Estimated by a model fitted to DFT

When Pna21 CdP2(100) on Fm-3m Na2O(110) is calculated with surrogate r2SCAN+rVV10, the ideal work of separation (W_sep) is 1 J m-2.
When I4/mmm HfH2(112) on I-43d Cu15Si4(110) is calculated with surrogate r2SCAN+rVV10, the ideal work of separation (W_sep) is 3.2 J m-2.
When a LaZn(110)/PrHg(111) junction is calculated with surrogate r2SCAN+rVV10, the ideal work of separation (W_sep) is 1.8 J m-2.
When Os(0001) on TiSi-ended Ti5Si3(10−11) (Mn5Si3 structure) is calculated with surrogate r2SCAN+rVV10 (remark: this method has passed no lab check, and failed one on pairs that react), the separation work is 4.2 J m-2.
We ran surrogate r2SCAN+rVV10 on an YSi(010)/PtSb(10-10) junction and found that its ideal work of separation (W_sep) is 2.1 J m-2.
When P63/mmc Ru(10-10) on C2/c BiO2(001) is calculated with surrogate r2SCAN+rVV10 (remark: this method failed a lab check: work of separation), the ideal work of separation (W_sep) is 2.9 J m-2.
We ran surrogate r2SCAN+rVV10 on an YCu5(10-10)/Ru(10-10) junction and found that its ideal work of separation (W_sep) is 3.8 J m-2.
When a GeSe(100)/CaGa4O7(20-1) junction is calculated with surrogate r2SCAN+rVV10, the ideal work of separation (W_sep) is 1 J m-2.
We ran surrogate r2SCAN+rVV10 on Pm-3m NdZn(110) on Fm-3m KI(110) (remark: this method failed a lab check: work of separation) and found that its ideal work of separation (W_sep) is 0.5 J m-2.
We ran surrogate r2SCAN+rVV10 on Imm2 Cu2SnTe3(101) on Cmc21 K2Se3(110) (remark: this method failed a lab check: work of separation) and found that its ideal work of separation (W_sep) is 0.5 J m-2.
We ran surrogate r2SCAN+rVV10 on orthorhombic perovskite-type LaGaO3(010) covered by RuAl(110) (remark: this method failed a lab check: a work of adhesion's change between two substrates) and found that its separation work is 2.4 J m-2.
When Sc(0001) on HfC(110) (rock salt structure) is calculated with surrogate r2SCAN+rVV10 (remark: this method has passed no lab check, and failed one on pairs that react), the separation work is 4.6 J m-2.
When an AlF3(01-12)/Sr4As2O(001) junction is calculated with surrogate r2SCAN+rVV10, the ideal work of separation (W_sep) is 0.6 J m-2.
When a Ti2GaC(10-10)/ScPt(110) junction is calculated with surrogate r2SCAN+rVV10, the ideal work of separation (W_sep) is 1.9 J m-2.
We ran surrogate r2SCAN+rVV10 on a ScPd3(110)/orthorhombic BaTiO3(100) junction (remark: this method failed a lab check: work of separation) and found that its ideal work of separation (W_sep) is 2.1 J m-2.
When a KMgF3(100)/Cu2CdSiTe4(001) junction is calculated with surrogate r2SCAN+rVV10, the ideal work of separation (W_sep) is 0.3 J m-2.